Machine-learning estimates, not calculations

Ti5Al2C3(0001) [R-3m] on a TiN(100) [Fm-3m] substrate
functional: ML-r²SCAN+rVV10
separation work: 3 J m-2